Output of a DFT surrogate for possibly hypothetical materials (not simulated directly)

We ran ML-r2SCAN+rVV10 with HSE06 band edges on monolayer ZrSe2 on ZrSiTe (remark: this method failed a lab check) and found that its electron barrier is 0.28 eV.

When a neutral Ca-site vacancy (VCa) in Ca<sub>5</sub>Mn<sub>3</sub>NiAg in P6<sub>3</sub>/mcm (Ca-rich) is calculated with ML-r2SCAN, the formation energy is 1.43 eV.

We ran ML-PBEsol on the (101) surface of P18Pd22Pt11 in Amm2 and found that its surface energy is 1.24 J/m2.

We ran ML-r2SCAN+rVV10 on SrZrAs2 in P63/mmc and found that its plasma frequency is 1.84 eV.

When the (0001) facet of Sc<sub>8</sub>Ti<sub>9</sub>RhB<sub>36</sub> in R-3m is calculated with ML-r2SCAN, the surface energy is 3.40 J/m2.

We ran ML-r2SCAN with HSE06 band edges on YGa2 on CdS(000-1) (remark: this method failed a lab check) and found that its electron barrier is 0.13 eV.

When Ba<sub>3</sub>Pt<sub>2</sub>Ga<sub>4</sub> in C2/m is calculated with ML-r2SCAN, the formation energy is -0.74 eV/atom.

We ran ML-HSE06 on Si<sub>26.7</sub>Ti<sub>6.7</sub>O<sub>66.7</sub> glass (remark: a learned potential made the glass) and found that its estimated gap with tail states is 5.13 eV.

We ran ML-r2SCAN on the interface between crystalline Hf<sub>3</sub>TaC<sub>4</sub> and amorphous HfO<sub>2</sub>, interfacial oxygen 4.5 nm⁻² (remark: a learned potential made the glass; this method failed a lab check) and found that its effective work function is 3.58 eV.

When lead bismuth oxybromide in Cmcm is calculated with ML-r2SCANh (remark: without LO-TO splitting), the highest zone-center phonon is 528 cm-1.

When Ba<sub>2</sub>PtZn<sub>6</sub> in P-3m1 is calculated with ML-r2SCAN, the formation energy is -0.30 eV/atom.

We ran ML-r2SCAN with HSE06 band edges on YIr in contact with ZnS (110) (remark: this method failed a lab check) and found that its electron barrier is 0.99 eV.

When Y<sub>5</sub>Zn<sub>2</sub>Te in I4/mcm is calculated with ML-r2SCAN, the shear modulus is 30.6 GPa.

We ran ML-r2SCAN on glassy zirconium-tungsten-molybdenum-boron (42 at.% Zr, 23 at.% W, 12 at.% Mo and 23 at.% B) (remark: a learned potential made the glass) and found that its density is 9.39 g/cm³.

When Zr<sub>5</sub>WO<sub>13</sub> in C2 is calculated with ML-HSE06, the electronic permittivity is 4.66.

We ran ML-r2SCAN+rVV10 on tetragonal MnAl (001) with a rhombohedral LiPb (11-20) overlayer (remark: this method failed a lab check) and found that its work of separation is 1.79 J/m².